Estimated by a model fitted to DFT

Task: estimate the ML-estimated HSE06 result for F on O's site next to Sr on Al's site in rhombohedral LaAlO3 (R-3c) (remark: shallow levels aren't counted).
Answer: (3+/2+) triple donor level below the conduction band 5.23 eV

Q: What does ML-HSE06 give for the Cl-H pair (Cl_i–H_i) in h-boron nitride (P6_3/mmc, No. 194) (remark: shallow levels aren't counted)?
A: The (2+/0) transition level below the conduction band is 4.27 eV.

Q: What does ML-HSE06 give for the P-O pair (P_Al–O_i) in sapphire (alumina) (remark: shallow levels aren't counted)?
A: The (3+/2+) triple donor level below the conduction band is 7.74 eV.